{"formula": "(0001) CsK2LuV2O8 surface", "sg": "P-3m1", "case": "from the bulk band edges", "xc": "ML-hybrid DFT (HSE06)", "E_vac − E_VBM [eV]": 6.9}
{"formula": "Pr2SnSi2S8", "sg": "Cc", "xc": "ML-r²SCAN and PBEsol+U", "electronic dielectric constant": 6.6}
{"formula": "Ni2GaOsO6", "sg": "Fm-3m", "xc": "ML-DFT (r2SCAN)", "remark": "without LO-TO splitting", "maximum zone-center phonon frequency (no LO-TO splitting) [cm-1]": 777}
{"formula": "film of Ca(001) on wurtzite-type ZnO(11−20)", "xc": "ML-r²SCAN+rVV10", "remark": "this method failed a lab check", "ideal work of separation (W_sep) [J m⁻²]": 2.0}
{"formula": "R-3m GeSb2Te4(0001) on R-3c InF3(0001)", "xc": "ML-r²SCAN+rVV10 with HSE06 band edges", "valence band offset of GeSb2Te4 with respect to InF3 [eV]": 5.3}
{"formula": "β-Ga2O3/β-AlGaO3 interface, strained to β-Al1.5Ga0.5O3 (001)", "xc": "an ML model of a dielectric-dependent hybrid + SOC", "remark": "this method failed a lab check", "valence band offset of β-Ga2O3 with respect to β-AlGaO3 [eV]": 0.1}
{"formula": "Si(110) contacted by MoB", "xc": "ML-DFT (r2SCAN)", "γ_int [J m⁻²]": 1.4}
{"formula": "Ca3Mg2Be3Se4S4", "sg": "P21/c", "xc": "ML-r²SCAN+rVV10", "CBM effective mass [m_0]": 0.7}